Output of a DFT surrogate for materials that may not exist:

Within ML-r2SCAN, MoRh3 on 6H-SiC(000-1) is found to have an interface energy of 0.37 J/m².
Within ML-r2SCAN, a MoIr contact to 4H-SiC(000-1) is found to have an interface energy of 1.26 J/m².
WSi2 on GaP(001) was studied in ML-r2SCAN, where its interface energy equals 1.91 J/m².
Within ML-r2SCAN, an YPd3 contact to CdSe(0001) is found to have an interface energy of 0.04 J/m².
Within ML-r2SCAN, a Rh3Te2 contact to 6H-SiC(000-1) is found to have an interface energy of 0.60 J/m².
a Hf2Si contact to Ge(001) was studied in ML-r2SCAN, where its interface energy equals 0.79 J/m².
Within ML-r2SCAN, an Yb contact to α-Ga2O3(0001) is found to have an interface energy of -6.57 J/m².
Within ML-r2SCAN, an Au3Cu contact to Si(001) is found to have an interface energy of 0.47 J/m².
a Ti3Rh5 contact to CdS(0001) was studied in ML-r2SCAN, where its interface energy equals 0.56 J/m².
a Fe3Pt contact to InP(001) was studied in ML-r2SCAN, where its interface energy equals 1.25 J/m².
Within ML-r2SCAN, a NbB2 contact to SiGe(110) is found to have an interface energy of 1.24 J/m².
a CuSe2 contact to InGaAs2(110) was studied in ML-r2SCAN, where its interface energy equals 0.18 J/m².